Estimated by a model fitted to DFT

Pm-3m ThRh3(110) on Fm-3m Mg2Sn(111)
functional: ML-r²SCAN+rVV10
remark: this method failed a lab check: work of separation
interfacial work of separation: 3 J m⁻²

BaH$_{2}$(001) [Pnma] grown on KNdTe$_{2}$(0001) [R$\bar{3}$m]
functional: ML-r²SCAN+rVV10
interfacial work of separation: 0.4 J m⁻²

La$_{2}$BiO$_{2}$(101) [I4/mmm] grown on Bi$_{3}$Se$_{4}$(0001) [R$\bar{3}$m]
functional: ML-r²SCAN+rVV10
interfacial work of separation: 1 J m⁻²

ZnFe$_{2}$O$_{4}$(100) [Fd$\bar{3}$m] grown on YCuS$_{2}$(100) [Pnma]
functional: ML-r²SCAN+rVV10
interfacial work of separation: 1.2 J m⁻²

I-42d CuAlS2(110) on Pnma CaTiO3(001)
functional: ML-r²SCAN+rVV10
interfacial work of separation: 1.3 J m⁻²

NiSb(0001) [P6$_{3}$/mmc] grown on Ag$_{3}$AsS$_{4}$(010) [Pmn2$_{1}$]
functional: ML-r²SCAN+rVV10
remark: this method failed a lab check: work of separation
interfacial work of separation: 2.2 J m⁻²

Dy(10$\bar{1}$0) [P6$_{3}$/mmc] grown on Ti$_{3}$Al(10$\bar{1}$0) [P6$_{3}$/mmc]
functional: ML-r²SCAN+rVV10
interfacial work of separation: 2.9 J m⁻²

I4/mcm TlInSe2(110) on Fd-3m Ge(100)
functional: ML-r²SCAN+rVV10
interfacial work of separation: 0.9 J m⁻²

LaZn$_{5}$(0001) [P6/mmm] grown on AlP(110) [F$\bar{4}$3m]
functional: ML-r²SCAN+rVV10
remark: this method failed a lab check: work of separation
interfacial work of separation: 1.5 J m⁻²

NdMg$_{2}$(100) [Fd$\bar{3}$m] grown on CsF(100) [Fm$\bar{3}$m]
functional: ML-r²SCAN+rVV10
remark: this method failed a lab check: work of separation
interfacial work of separation: 0.7 J m⁻²

Yb(110) [Fm$\bar{3}$m] grown on Dy(10$\bar{1}$0) [P6$_{3}$/mmc]
functional: ML-r²SCAN+rVV10
interfacial work of separation: 1.8 J m⁻²

Pm-3m MgAg(111) on Fm-3m Th(111)
functional: ML-r²SCAN+rVV10
interfacial work of separation: 2.1 J m⁻²